# Output of a DFT surrogate for known or invented materials (not simulated directly)

With ML-r2SCAN, we obtain for crystalline Ru3TiC4 on amorphous Al2O3 with 7 O/nm² between them (remark: a learned potential made the glass) an unrelaxed interfacial separation energy per unit area of 1.97 J m-2.

Calculations on SrMg₂S₃ (space group Immm) (T = 300 K) with ML-r2SCAN yield a κL (isotopically pure) of 3.5 W/(m K).

With ML-r2SCAN, quasi-harmonic to first order, we obtain for Hf₂Ir₅Be₂Al (space group P4/mbm) an average linear CTE at room temperature (r2SCAN) of 7.0 ppm/°C.

Calculations on Sr2Mg6Au3 (space group P-62m) with ML-PBEsol with spin–orbit coupling yield an electron-phonon resistivity at 300 K of 22.5 μΩ·cm.

With ML-r2SCAN with HSE06 band edges, we obtain for Sm on SiGe(001) (remark: this method failed a lab check; 4f levels left out) a Schottky barrier height for electrons of 0.28 eV.

With ML-r2SCAN+rVV10, we obtain for the Sc₂BiSe (211) surface (space group Pbcm) an E_vac − EF of 3.53 eV.

Calculations on LuPO4 (space group I41/a) with ML-r2SCAN yield a direction-averaged coefficient of linear thermal expansion (CLTE) at room temperature of 6.3 ppm/°C.

Calculations on EuCuTeO6 (space group P-31c) with ML-r2SCAN yield a predicted band gap of 0.31 eV.

Calculations on the TbOBr (001) surface (space group P4/nmm) with ML-r2SCAN (remark: 4f levels left out) yield an E_vac − E_VBM of 7.57 eV.

With ML-r2SCAN+rVV10, we obtain for a-Ge₂₃Se₃₀Si₂₅Te₂₂ (remark: a learned potential made the glass) a modulus of elasticity in tension of 25.9 GPa.

Calculations on Fe₃CrV₄O₁₆ (space group Pmmn) with ML-HSE06 yield an electronic part of the relative permittivity (εel) of 4.61.

With ML-r2SCAN, we obtain for Cs2GeAs2 (space group Ibam) a Tr(κL)/3 of the isotopically pure material at room temperature (BTE, r2SCAN functional) of 0.86 W/(m K).

Calculations on Dy₂O₃ (space group R-3m) with ML-r2SCAN+U (remark: without LO-TO splitting) yield a highest-frequency Γ mode without LO–TO splitting of 516 1/cm.

Calculations on Ag₃S₂ (space group P2₁/m) with ML-r2SCAN yield a plasma frequency ωp of 2.52 eV.

Calculations on MoRu₅Si₄ (space group P4/mmm) with ML-r2SCAN yield an electron-phonon resistivity at 300 K of 8.9 μΩ·cm.

With ML-r2SCAN, we obtain for Au3Cu on α-Ga2O3(0001) a specific interface energy γi of 1.35 J m-2.